Output of a DFT surrogate

When monolayer BiOBr on IrO2(110) is calculated with ML-r²SCAN+rVV10 with HSE06 band edges (remark: this method failed a lab check), the barrier height Φ_Bn is 0.07 eV.